Estimates for ideal, clean interfaces

Task: estimate the ML-estimated r²SCAN+rVV10 result for F-43m GaAs(100) on F-43m AlP(110).
Answer: work of separation 1.6 J m⁻²

Task: estimate the ML-estimated r²SCAN+rVV10 result for Bi<sub>2</sub>TeO<sub>6</sub>(010)/CaMoO<sub>4</sub>(001).
Answer: work of separation 1.1 J m⁻²

Task: estimate the ML-estimated r²SCAN+rVV10 result for ZrSi<sub>2</sub>(001)/Pt(110).
Answer: work of separation 4.8 J m⁻²

Q: What does ML-estimated r²SCAN+rVV10 give for cubic SrZrO<sub>3</sub>(110)/ZnO(11-20)?
A: The work of separation is 1.6 J m⁻².

Q: What does ML-estimated r²SCAN+rVV10 give for YB<sub>12</sub>(100)/BaTiF<sub>6</sub>(10-10) (remark: this method failed a lab check: work of separation)?
A: The work of separation is 0.6 J m⁻².

Task: estimate the ML-estimated r²SCAN+rVV10 result for Hf<sub>2</sub>S(0001)/ZrH<sub>2</sub>(101).
Answer: work of separation 3.3 J m⁻²

Q: What does ML-estimated r²SCAN+rVV10 give for SnO<sub>2</sub>(100)/Lu<sub>2</sub>WO<sub>6</sub>(001)?
A: The work of separation is 1.3 J m⁻².

Q: What does ML-estimated r²SCAN+rVV10 give for Ta<sub>2</sub>Ni(110)/RuP<sub>2</sub>(101) (remark: this method failed a lab check: work of separation)?
A: The work of separation is 4.6 J m⁻².